Output of a DFT surrogate for possibly hypothetical materials

At the ML-DFT-r2SCAN level, ScTi₂N₂ (Immm, orthorhombic) shows a bulk modulus of 185 GPa.
At the ML-r2SCAN+rVV10 level, Pm-3m ScF3(110) on Fm-3m KCl(100) (remark: this method failed a lab check) shows a work of separation of 0.47 J/m².
According to ML-r2SCAN+U, CoMnCrO₄ (P4₁22, tetragonal) has a formation energy of -1.97 eV per atom.
At the ML-DFT-r2SCAN level, La₃Mg₆In₈Co₃Ir₄ (Pm3̄m, cubic) shows a formation energy of -0.38 eV per atom.
At the ML-DFT-r2SCAN level, amorphous Sb95Ta5 oxide (remark: a learned potential made the glass) shows a formation energy of -1.81 eV/atom.
According to ML-DFT-r2SCAN, Ir₄MgB₃ (Pmmm, orthorhombic) has a predicted band gap of 0.00 eV.
According to ML-DFT-r2SCAN, the crystalline Pt₃Nb/amorphous Al₂O₃ interface (remark: a learned potential made the glass) has a unrelaxed work of separation of 2.46 J/m².
According to ML-r2SCAN+rVV10, Re(0001)/B-type pentoxide-type Ta₂O₅(111) (remark: this method failed a lab check) has a work of separation of 1.50 J/m².